Properties predicted by machine learning for possibly hypothetical materials.

We ran ML-r²SCAN on GaN(0001) covered by Ti₂Pd₃ and found that its interfacial energy is 0.69 J/m2. When P63cm GdInO3(11-20) on P21/c PrCuS2(001) is calculated with ML-r2SCAN+rVV10 with HSE06 band edges (remark: 4f levels left out), the band offset VBM(GdInO₃) − VBM(PrCuS₂) is -2.18 eV. When Rb₆YNb₃O₆F₁₂ in #155 is calculated with ML-r²SCAN, the static k value is 9.9. We ran ML-r2SCAN+rVV10 with HSE06 band edges on Bi₂Al₄O₉(001) on monoclinic HfO₂(101̄) and found that its band offset VBM(Bi₂Al₄O₉) − VBM(HfO₂) is 0.53 eV. When Ca₅SeO₄ in #12 is calculated with ML-HSE, the clamped-ion dielectric permittivity ε(∞) is 3.79. When a (111)-oriented KC₂ surface in #15 (from the bulk band edges) is calculated with ML-r²SCAN, the valence band maximum below the vacuum level is 4.56 eV. When a dilute P solute in Sn in Fd-3m is calculated with ML-r²SCAN, the solution enthalpy referenced to the pure solute element is 0.60 eV. We ran ML-r²SCAN on Rb₂Cd₂O₃ in #12 (remark: without LO-TO splitting) and found that its maximum zone-center phonon frequency (no LO-TO splitting) is 532 cm^-1. When Y2PdSn in Fmm2 is calculated with ML-r²SCAN, the modulus of rigidity is 31.5 GPa. When Sr3Cu2O5 in Immm is calculated with ML-PBEsol+U, the clamped-ion dielectric permittivity ε(∞) is 6.90. We ran ML-r2SCAN with HSE06 band edges on a thulium-for-yttrium substitution in Y₂O₂S in #164 (in the growth that favours it most) (remark: further charges may be stable) and found that its defect formation enthalpy with the Fermi energy at midgap is 0.10 eV. When a (101̄7)-oriented CaPbTe₂ surface in #166 is calculated with ML-r²SCAN, the specific surface energy is 0.35 J/m2. When YNaO₂ in #194 is calculated with ML-r²SCAN, the effective mass of electrons is 0.53 mₑ. We ran ML-r²SCAN on the (110) surface of Hg2Pt2O7 in Fd-3m and found that its DFT-r2SCAN adsorption energy of atomic chlorine is -0.48 eV. We ran ML-r2SCAN+rVV10 on Ge₂Sb₂Te₅(0001) on top of Cr₂AlC(0001) (remark: this method failed a lab check) and found that its ideal work of separation is 2.28 J/m2. When platinum containing dissolved calcium at 750 kelvin is calculated with ML-r²SCAN, the free energy of solute segregation to grain boundaries is -0.77 eV.